Output of a DFT surrogate for known or invented materials:

A neutral Tl vacancy (V_Tl) in Hg1 S4 Se4 Sn5 Tl2 (#157) (Tl-rich limit) was studied in ML-r2SCAN+rVV10, where its ΔEf equals 1.0 eV.

A neutral O vacancy in Ca8MgFe6RhO24 (P4/mmm) (O-rich) was studied in ML-DFT-r2SCAN, where its ΔEf equals 0.5 eV.

A neutral Ca vacancy (V_Ca) in Ag2 Bi3 Ca1 (#191) (Ca-rich limit) was studied in ML-DFT-PBEsol, where its ΔEf equals 2.2 eV.

A neutral Cu vacancy (V_Cu) in Ag3 Cu1 S2 (#1) (Cu-rich limit) was studied in ML-r2SCAN+rVV10, where its ΔEf equals 0.6 eV.

A neutral vanadium vacancy (Vac_V) in Ba2 S7 V2 (#2) (V-rich limit) was studied in ML-DFT-r2SCAN, where its ΔEf equals 4.6 eV.

A neutral Be vacancy in Be2TeSe (Cm) (Be-rich) was studied in ML-r2SCAN+rVV10, where its ΔEf equals 2.6 eV.

Within ML-DFT-r2SCAN, a neutral O vacancy (V_O) in O7 Pd1 Ru3 (#2) (O-rich limit) is found to have a ΔEf of 3.3 eV.

A neutral S vacancy in HgTm2S4 (Fd-3m) (S-rich) was studied in ML-r2SCAN+rVV10, where its ΔEf equals 2.2 eV.

A neutral Al vacancy (V_Al) in Al1 Sn4 (#198) (Al-rich limit) was studied in ML-DFT-r2SCAN, where its ΔEf equals 0.8 eV.

A neutral N vacancy (V_N) in Zr3N4 (zirconium(IV) nitride) (#1) (N-rich limit) was studied in ML-DFT-r2SCAN, where its ΔEf equals 2.8 eV.

A neutral Cu vacancy in KCuPuTe2S (Cmcm) (Cu-rich) was studied in ML-r2SCAN+rVV10, where its ΔEf equals 0.9 eV.

A neutral La vacancy (V_La) in Ge2 La1 Ni3 (#74) (La-rich limit) was studied in ML-DFT-r2SCAN, where its ΔEf equals 3.5 eV.